Predictions of a model fitted to DFT for known or invented materials:

compound  symmetry  case  functional  remark  result
tin-antimony-selenium glass (15 at.% Sn, 14 at.% Sb and 71 at.% Se)  -  -  ML-r2SCAN+rVV10  a learned potential made the glass  elastic modulus 19 GPa
Pt3Sn(111) on BaF2(111) (fluorite structure)  -  -  ML-r2SCAN+rVV10 with HSE06 band edges  -  n-type SBH 4.0 eV
Y2Rh2Sn  Immm  Rh migration by the interstitial mechanism, path: the easiest  ML-r2SCAN on a learned potential's paths  -  migration barrier Em 0.6 eV
β-Al0.75In0.5Ga0.75O3/β-AlGaO3 on β-Al0.25Ga1.75O3(−201)  -  -  an ML model of a dielectric-dependent hybrid+SOC  this method failed a lab check  valence-band edge of β-Al₀.₇₅In₀.₅Ga₀.₇₅O₃ above that of β-AlGaO₃ 0.5 eV
Ba₂CaWO₆  I4/m  Hᵢ, under the most favorable growth conditions for the defect  ML-r2SCAN with HSE06 band edges  further charges may be stable  E_form (EF at midgap) 0.4 eV
Zn₃BeAl₈O₁₆  P6₃mc  -  ML-r²SCAN  -  elastic shear modulus 114 GPa
BaRh₂Mg₄S₆  Pbca  V_Mg, under the most favorable growth conditions for the defect  ML-r2SCAN with HSE06 band edges  further charges may be stable  E_form (EF at midgap) 0.6 eV
Sr₄SnP₄  P4₂/nmc  -  ML-r2SCAN+rVV10  -  electron effective mass m* 0.5 mₑ
Y₂GaIrB₂Al₂  P4̄m2  -  ML-r²SCAN  -  predicted energy band gap 0.0 eV
TiO2  P41212  (100) surface, from the bulk band edges  ML-r²SCAN  -  valence band maximum below the vacuum level 8.0 eV
La3AuIn3Ge2  P-62m  -  ML-r²SCAN  -  plasma energy ħω_p 2.8 eV
interface between crystalline VOs and ZrO₂  -  -  ML-r²SCAN  a learned potential made the glass  W_sep (unrelaxed) 3.4 J/m2